# Properties predicted by machine learning

[ML-DFT-HSE06] InGaWO6 (space group P-31c, #163), (0001)-oriented surface, from the bulk band edges: ionization potential = 8.72 eV
[ML-DFT-r2SCAN] BaSrZn4Pd4 (space group Pmma, #51): electron-phonon resistivity at 300 K = 22.4 μΩ·cm
[ML-DFT-r2SCAN] amorphous Co52Ni40Ta8 (remark: a learned potential made the glass; the modulus is about 15% above a fully relaxed glass's): Young's modulus E = 152 GPa
[ML-DFT-r2SCAN] Ti4AuIn3 (space group P4/mmm, #123): K0 = 110 GPa
[ML-DFT-r2SCAN] Cs2Hg2S3 (space group Amm2): conduction-band effective mass = 0.51 m_e
[ML-r²SCAN+rVV10 with HSE06 band edges] Cu(100)/1L ZrSe3 junction (remark: this method failed a lab check): electron Schottky barrier = 0.27 eV
[ML-r²SCAN with HSE06 band edges] Y2Mg6Si3RuO18 (space group Cm), interstitial H, in the growth that favours it most (remark: further charges may be stable): defect formation energy E^f for a mid-gap Fermi level = 0.05 eV
[ML-r²SCAN with HSE06's shift] non-crystalline 65Bi2O3·35La2O3 (remark: a learned potential made the glass; this method failed a lab check): estimated optical gap E_opt from Tauc extrapolation = 3.12 eV
[an ML model of a dielectric-dependent hybrid with spin–orbit coupling] interface of SrGeO3 with KNbO3 grown on SrTiO3(001) (remark: this method failed a lab check): conduction band offset of KNbO3 with respect to SrGeO3 = 0.59 eV
[ML-r²SCANh] niobium pentoxide (Nb2O5) (space group C2/c, #15): static k value = 35.4
[ML-r²SCAN+rVV10] non-crystalline 26.6In2O3·48.1ZnO·13.9WO3·11.4SnO2 (remark: a learned potential made the glass): E_form = -1.79 eV/atom
[ML-DFT-r2SCAN] Mg6Ti6Ga10B15C (space group Cmmm, #65): ωp = 3.23 eV
[ML-r²SCAN+U] SrBeV(HfO4)2 (space group P-1, #2), (01-1)-oriented surface: ionization potential = 4.91 eV
[ML-DFT-HSE06] CdHf3O7 (space group Cc, #9): optical permittivity ε_opt = 4.21
[ML-DFT-HSE06] NaMoP2O7 (space group P21/c, #14), (001)-oriented surface, from the bulk band edges: ionization potential = 6.75 eV
[ML-r²SCAN+rVV10 with HSE06 band edges] ZrTe2/1L HfSe2 junction (remark: this method failed a lab check): electron Schottky barrier = 0.31 eV
[ML-DFT-r2SCAN] TaAg5 (space group F-43m, #216): estimated bandgap energy = 0.00 eV
[ML-DFT-r2SCAN] ditungsten nitride (W2N) (space group Pbcn, #60): αV/3 at room temperature = 4.9 10⁻⁶/K
[ML-DFT-r2SCAN] Hg3InS4 (space group I-42m), (101) surface: vacuum work function = 4.92 eV
[ML-r²SCAN+rVV10] Ca5Pb4 (space group Pnma, #62): estimated bandgap energy = 0.00 eV
[ML-DFT-r2SCAN] Sc6Pd5Ga (space group Cmmm, #65): K0 = 114 GPa
[ML-DFT-r2SCAN] amorphous Hf22Sn8Se70 (remark: a learned potential made the glass): DC dielectric constant = 17.8
[ML-DFT-r2SCAN] Ra2NaNbSnO7 (space group C2/m, #12): static k value = 24.8
[an ML model of a learned potential] amorphous As58Mg35Y7 oxynitride with 7% N: mass per unit volume = 3.80 g/cm3